Al3Au6La2(10-10) (R-3c, #167) was studied in ML-DFT-r2SCAN, where its work function equals 3.81 eV. Within ML-DFT-r2SCAN, Nb at infinite dilution in Al (Fm-3m, #225) is found to have a heat of solution from its element of -1.10 eV. Within ML-DFT-r2SCAN, COZr2 (Fd-3m, #227) is found to have a shear modulus of 133 GPa. Within ML-r2SCAN+rVV10, rhombohedral YOF(0001) on tetragonal Mo2N(101) (remark: this method failed a lab check) is found to have a work of separation of 1.04 J/m². P-4m2 HgCdTe2(001) [zincblende (100)] on Fd-3m Si(100) was studied in ML-r2SCAN+rVV10 (remark: this method failed a lab check), where its work of separation equals 1.14 J/m². Within ML-r2SCAN+U, Ni2SnO4 (Fd-3m) is found to have a shear modulus of 60 GPa. Within ML-r2SCAN with HSE06 band edges, a Li dopant on a Be site in BeMgSe2 (I-42d, #122) (defect formation energy minimized over growth conditions) (remark: further charges may be stable) is found to have a formation energy with Fermi level in mid gap of -0.05 eV. a-Hf-Zr-Al-O (cation ratio Hf:Zr:Al = 85:9:6) was studied in ML-r2SCAN+rVV10 (remark: a learned potential made the glass), where its Young's modulus equals 151 GPa. Within ML-r2SCAN+rVV10, a-Si-Nb-Y-O (cation ratio Si:Nb:Y = 57:29:14) (remark: a learned potential made the glass) is found to have a Young's modulus of 66 GPa. Mg2O12Si5 (C222, #21) was studied in ML-DFT-r2SCAN, where its mean linear thermal expansion at 300 K equals 2.1 ppm/K. Within ML-DFT-r2SCAN, Ba9Cu9Si2Sr4 (P4/mmm, #123) is found to have a bulk modulus of 23.2 GPa. Within ML-DFT-r2SCAN, TbTaO4 (C2/c) is found to have a mean electron mass of 1.55 electron masses.